Estimated by a model fitted to DFT

* 4H-SiC, K on C's site next to Mg on Si's site: surrogate HSE06 (remark: shallow levels aren't counted) energy of the +1/0 transition above the valence band top 1.39 eV
* α-quartz SiO2, 1NN complex of an interstitial Li atom with Se at a site normally held by O: ML-predicted HSE06 (remark: shallow levels aren't counted) +1/-1 thermodynamic level (from VBM) 6.2 eV
* baddeleyite-type HfO2, W_Hf substitutional defect immediately neighbouring one Li atom in an interstitial position: ML-predicted HSE06 (remark: shallow levels aren't counted) +2/+1 ionization level above the VBM 3.27 eV
* silicon, zirconium replacing a silicon atom paired with an extra, interstitial copper atom: surrogate HSE06 (remark: shallow levels aren't counted) (+1/0) level measured from the valence band maximum 1.03 eV
* monoclinic ZrO2 [P21/c], Nb on the Zr sublattice paired with Sn on the Zr sublattice at nearest-neighbour distance: ML-estimated HSE06 (remark: shallow levels aren't counted) ε(-1/-2) referenced to the valence band edge 4.16 eV
* HfZrO4 [Pc], Ba_Zr-N_O pair, an ordered alloy: ML-estimated HSE06 (remark: shallow levels aren't counted) position of the 0/-1 level above the VBM 2.21 eV